Learned estimates of DFT results for possibly hypothetical materials:

Calculations on amorphous Nb$_2$O$_5$-Bi$_2$O$_3$ (molar ratio 53:47) with ML-r2SCAN+rVV10 (remark: a learned potential made the glass) yield an average bond length of 2.139 angstrom.
With ML-r2SCAN, we obtain for Gd$_2$DyMo$_3$Cl$_3$O$_{12}$ (#164) (temp. 300 K) a phonon thermal conductivity parallel to c of 0.96 W m-1 K-1.
Calculations on Li6Nd4Ti3O16 (P1) with ML-r2SCAN (remark: 4f levels left out) yield a predicted hydrostatic deformation potential of the lowest direct gap (dE/d ln V) of 0.05 eV.
With ML-r2SCAN, we obtain for NaKHfF$_6$ (#163) a predicted direct band gap of 8.00 eV.
Calculations on Tb$_6$Fe$_2$Sn (#71) with ML-r2SCAN (remark: probably metallic, and in good metals electrons carry most of the heat) yield a glass limit of κ$_{lat}$ of 0.428 W m-1 K-1.
Calculations on Ge on Te's site in Cd2TeSe (P-4m2) with ML-r2SCAN+rVV10, against HSE06's band edges yield a distance of the deepest charge transition level from the closer band edge of 0.54 eV.
With ML-r2SCAN, we obtain for Ba$_4$Fe$_3$F (#25) a reflectance at a wavelength of 650 nm of 42.6 %.
Calculations on Cr$_3$PdC (#63) with ML-r2SCAN yield an imaginary part of the interband dielectric function at 5 eV of 8.9.
Calculations on MgSc$_2$CdTe$_2$As$_2$ (#8) with ML-r2SCAN+rVV10 yield a net magnetization of 0.000 μB/atom.
With ML-r2SCAN, we obtain for RbCsSeO4 (Ama2) a splitting of the top two valence bands of 0.001 eV.
Calculations on Fe$_4$Ga$_2$Al (#2) with ML-r2SCAN yield an imaginary part of the interband dielectric function at 5 eV of 9.0.
Calculations on RbNaSe$_2$O$_7$ (#2) with ML-r2SCAN yield a predicted direct band gap of 4.16 eV.